Machine-learning estimates, not calculations

| crystal | theory | remark | work of separation [J/m²] |
|---|---|---|---|
| Fe(110) on a V-terminated V$_{2}$AlC(0001) substrate | estimated r²SCAN+rVV10 | this method has passed no lab check, and failed one on pairs that react | 5.4 |
| Cmcm LaRh(010) on an I4/mcm Hf$_{2}$Si(001) substrate | estimated r²SCAN+rVV10 | - | 2.9 |
| I4/mcm W$_{5}$Si$_{3}$(110) on a Pm$\bar{3}$n Mo$_{3}$Ga(110) substrate | estimated r²SCAN+rVV10 | - | 5.3 |
| I$\bar{4}$ BAsO$_{4}$(100) on a P2$_{1}$/c Ag$_{2}$SiS$_{3}$(001) substrate | estimated r²SCAN+rVV10 | - | 0.3 |
| F$\bar{4}$3m SiC(110) on an I4/mmm Sr$_{3}$Ti$_{2}$O$_{7}$(001) substrate | estimated r²SCAN+rVV10 | - | 1.5 |
| P6$_{3}$/mmc Ho(10$\bar{1}$0) on a P4/mmm NbIr(101) substrate | estimated r²SCAN+rVV10 | - | 3.7 |
| P4/mmm TaRu(110) on a Cmce P(010) substrate | estimated r²SCAN+rVV10 | this method failed a lab check: work of separation | 2.7 |
| Imm2 SrSi$_{6}$N$_{8}$(100) on a Fm$\bar{3}$m BaSe(100) substrate | estimated r²SCAN+rVV10 | - | 1.5 |
| Pm$\bar{3}$n Cr$_{3}$Si(111) on a P6$_{3}$/mmc Er(0001) substrate | estimated r²SCAN+rVV10 | - | 3.9 |
| Im$\bar{3}$m Li(110) on a Pm$\bar{3}$n Nb$_{3}$Pt(111) substrate | estimated r²SCAN+rVV10 | - | 2.4 |
| Fm$\bar{3}$m HoTe(100) on a P$\bar{4}$m2 Ga$_{2}$AsP(100) [zincblende (110)] substrate | estimated r²SCAN+rVV10 | this method failed a lab check: work of separation | 0.9 |
| C2/m Zn$_{2}$V$_{2}$O$_{7}$(110) on a P$\bar{4}$2$_{1}$m BaSe$_{3}$(100) substrate | estimated r²SCAN+rVV10 | - | 0.6 |
| P6$_{3}$/mmc PdTe(10$\bar{1}$0) on a Pnma SrZrO$_{3}$(001) substrate | estimated r²SCAN+rVV10 | this method failed a lab check: work of separation | 0.7 |
| Cmcm YSi(010) on a Pm$\bar{3}$m FeRh(100) substrate | estimated r²SCAN+rVV10 | - | 2.9 |
| P6$_{3}$/mcm Hf$_{5}$Al$_{3}$N(10$\bar{1}$0) on a Fd$\bar{3}$m ZnAl$_{2}$S$_{4}$(110) substrate | estimated r²SCAN+rVV10 | this method failed a lab check: work of separation | 1.6 |
| Pm$\bar{3}$m LaZn(100) on a P4/mmm TiAlN$_{2}$(110) [rock salt (100)] substrate | estimated r²SCAN+rVV10 | - | 1.6 |